Please note that all values here are machine-learned estimates of the indicated method's results, not actual calculations or measurements. Some random noise has been added.

As for Ba on the Y sublattice immediately neighbouring interstitial Mn in Y2O3, the binding energy (energy released when two neutral defects form a neutral pair) with ML-estimated HSE06 comes out at 4.6 eV.
For Co at an interstitial site and substitutional Cu on the In site in adjacent positions in the In2O3 (Ia-3) lattice, we find the ML-estimated HSE06 neutral-pair binding energy (positive when the pair is more stable than its separate neutral parts) to be 3.02 eV.
Using ML-estimated HSE06, we find that the defect-pair binding energy for a defect pair in GeO2 (P42/mnm) with substitutional Be on the Ge site next to one Ag atom in an interstitial position (remark: all defects neutral) is 5.2 eV.
We report the ML-estimated HSE06 binding energy for an extra Co atom between lattice sites paired with Au at a site normally held by Zr at nearest-neighbour distance in ZrO2 (P21/c) (remark: all defects neutral) as 4.07 eV.
Density functional theory with ML-estimated HSE06 puts the neutral binding energy (referenced to the two isolated neutral defects, positive if pairing is favoured) for S occupying one O site as a nearest neighbour of an extra Nb atom between lattice sites in rutile GeO2 at 0.37 eV.
For a single Ba atom replacing W immediately neighbouring the W monovacancy in WS2 (P63/mmc), the ML-estimated HSE06 pair binding strength (energy by which the neutral pair lies below its separate neutral constituents) is 1.92 eV.
In ML-estimated HSE06, the neutral-state binding energy associated with Si substituting for Mo in the first coordination shell of Sb substituting for Te in monolayer MoTe2 is 0.6 eV.
According to ML-estimated HSE06, the neutral-state binding energy for the H-on-C substitution paired with the Mo_Si substitutional defect at nearest-neighbour distance in 3C-SiC equals 1.7 eV.
The ML-estimated HSE06 data give the binding energy for the nearest-neighbour configuration of Li substituting for Ga and the Ga vacancy in GaP (F-43m) (remark: all defects neutral) as 0.7 eV.
For N at an interstitial site directly beside the vanadium interstitial in C (Fd-3m), we find the ML-estimated HSE06 pairing energy (isolated neutral defects minus neutral pair, positive if bound) to be 6.1 eV.
Method: ML-estimated HSE06; property: binding energy (neutral pair relative to its separate neutral parts, positive if bound); structure: TiO2 (I41/amd) with an interstitial Zr atom sitting right next to an interstitial Cl atom; value: 4.06 eV.
Modelling the nearest-neighbour pair of an empty S lattice site and the In_Mo substitutional defect in monolayer MoS2 with ML-estimated HSE06, one finds that the neutral-pair binding energy is 2.5 eV.
At the ML-estimated HSE06 level, the pair dissociation energy (energy needed to split the neutral pair into isolated neutral defects) for the N-on-O substitution paired with Bi on the O sublattice at nearest-neighbour distance in SnO2 (P42/mnm) is about 1.6 eV.
Next is the Co_i defect with substitutional As on the O site as its nearest neighbour in bixbyite Sc2O3, where ML-estimated HSE06 puts the neutral-state binding energy at about 3.7 eV.
We consider the Mg-on-Mo substitution with a single Sn atom replacing Mo as its nearest neighbour in monolayer MoSe2, for which the ML-estimated HSE06 binding energy (energy released when two neutral defects form a neutral pair) is 1.39 eV.
